Calculated results with some random noise added

{"compound": "HfO2", "space_group": "Pca21", "system": "empty Hf lattice site next to an interstitial H atom", "method": "approximate HSE06", "remark": "the host may rearrange around v_Hf–H_i(+1); the host may rearrange around v_Hf–H_i(0)", "transition level above valence band (+1/0) [eV]": 1.26}
{"compound": "wurtzite GaN", "space_group": "P63mc", "system": "As on N's site next to interstitial N", "method": "approximate HSE06", "remark": "As_N–N_i(+3) has rearranged away from the named sites", "binding energy of the pair in charge state +3 [eV]": 1.83}